Estimated by a model fitted to DFT

Formula  Space group  Case  Functional  Remark  Result
orthorhombic Si2N2O  -  nearest-neighbour pair of Ti substituting for Si and O at a site normally held by Si  ML-predicted HSE06  shallow levels aren't counted  ε(-1/-2) above the valence band maximum 4.07 eV
α-Al2O3  -  Ag_Al substitutional defect immediately neighbouring substitutional P on the O site  ML-estimated HSE06  -  energy lowering upon pairing, Ag_Al(-1) + P_O(+3) → Ag_Al–P_O(+2) 3.83 eV
BN  F-43m  In_B-Re_B pair  estimated HSE06  shallow levels aren't counted  +2/+1 level, VBM-referenced 2.54 eV
monoclinic HfO2  -  Cu_i-Cu_i complex  ML-HSE06  -  pair binding energy (Cu_i(+2) + Cu_i(+2) → Cu_i–Cu_i(+4)) -0.65 eV
wurtzite GaN  P63mc  Y on the Ga site beside Te on the N site  surrogate HSE06  shallow levels aren't counted  +2/+1 transition level relative to the CBM (downward) 2.83 eV
HfZrO4  Pc  1NN complex of B occupying one Hf site with Sc at a site normally held by Hf, an ordered alloy  estimated HSE06  -  binding energy (positive if they attract) (B_Hf(-2) + Sc_Hf(-1) → B_Hf–Sc_Hf(-3)) -0.13 eV
zinc-blende ZnSe  -  N at a Se site paired with P at a Zn site  ML-predicted HSE06  -  binding energy (attraction positive) for N_Se(-1) + P_Zn(+1) → N_Se–P_Zn(0) 1 eV
zinc-blende SiGe  F-43m  pair made of vanadium in an interstitial position and Sb substituting for Si, an ordered alloy  estimated hybrid DFT (HSE06)  -  binding energy (positive if they attract) (Sb_Si(+1) + vanadium_i(0) → Sb_Si–vanadium_i(+1)) 0.16 eV
ZnTe  -  Nb on interstitial sites carrying total charge +4, zinc-blende  ML-predicted r2SCAN  -  activation energy for migration 1.54 eV
fluorite-type CoSi2  -  Cr_Co–V_Co pair  surrogate r2SCAN  -  long-range migration barrier 2.45 eV
wurtzite ZnO  P63mc  B on Zn's site next to Si on Zn's site  ML-HSE06  -  binding energy at E_F = the valence band's top -0.72 eV
wurtzite BeO  -  Au(i) in charge state 0  ML-estimated r2SCAN  -  diffusion barrier 0.87 eV
ZrO2  P21/c  interstitial Bi diffusion, monoclinic, charge +1  ML-predicted r2SCAN  -  migration barrier 2.22 eV
diamond-cubic Ge  Fd-3m  nearest-neighbour pair of the K_i defect and substitutional As on the Ge site  surrogate HSE06  -  binding energy for As_Ge(+1) + K_i(+1) + 2 e⁻ → As_Ge–K_i(0) 0.11 eV
2H-WSe2  -  nearest-neighbor pair of an extra, interstitial N atom and substitutional Ga on the Se sublattice  ML-predicted HSE06  shallow levels aren't counted  0/-1 charge-state transition energy above the VBM 1.25 eV
SiC (silicon carbide)  #186  vacancy-mediated vanadium diffusion on the silicon sublattice, 4H, net charge 0  ML-predicted HSE06 hybrid DFT  -  migration barrier 5.32 eV
diamond cubic Si  Fd-3m  nearest-neighbor pair of a Mn atom at an interstitial site and Pd on the Si site  ML-predicted HSE06  shallow levels aren't counted  ε(+1/0) above the valence band maximum 0.69 eV
C-type Sc2O3  -  single Fe interstitial as a nearest neighbour of C at an interstitial site  ML-predicted HSE06  shallow levels aren't counted  (+3/+2) level measured from the valence band maximum 2.18 eV
wurtzite AlN  -  O_N-Mn_i pair  ML-estimated HSE06  shallow levels aren't counted  +3/+2 thermodynamic level (from VBM) 1.31 eV
hafnon, HfSiO4  -  complex of a single Nb atom replacing Hf and Na on the Hf sublattice at nearest-neighbour separation  ML-estimated HSE06  shallow levels aren't counted  ε(0/-2) above the valence band maximum 1.31 eV
α-quartz SiO2  P3221  interstitial Fe next to interstitial vanadium (V, which isn't a vacancy)  ML-predicted HSE06  shallow levels aren't counted  transition level above valence band (0/-1) 6.63 eV
β-Si3N4  -  Hf at a site normally held by Si and a single N vacancy on neighbouring sites  ML-predicted HSE06  shallow levels aren't counted  ε(-1/-2) measured down from the conduction band edge 1.44 eV
α-quartz GeO2  P3121  one C atom in place of a host Ge atom and Sc at a site normally held by Ge on neighbouring sites  ML-HSE06  -  energy released by the reaction C_Ge(0) + Sc_Ge(0) → C_Ge–Sc_Ge(0) 1.12 eV
2H-WS2  P63/mmc  Sc_W substitution next to a Si_W substitution  estimated HSE06  shallow levels aren't counted  ε(-1/-2) referenced to the valence band edge 0.62 eV
anatase TiO2  -  first-neighbour pair formed by the C_Ti substitutional defect and Te occupying one O site  ML-predicted HSE06  shallow levels aren't counted  transition level above valence band (+2/0) 2.22 eV